Approximate values from a learned model for known or invented materials

formula & symmetry & system & method & remark & formation energy with Fermi level in mid gap [eV] \\
\hline
Mg$_2$Li$_8$Ge$_4$Se$_7$S$_7$ & Cc & Ti substitutional on Li, under the most favorable growth conditions for the defect & ML-r²SCAN with HSE06 band edges & further charges may be stable & 2.22 \\
SrGeO$_2$ & Pnma & interstitial H, under the most favorable growth conditions for the defect & ML-r²SCAN with HSE06 band edges & further charges may be stable & 1.41 \\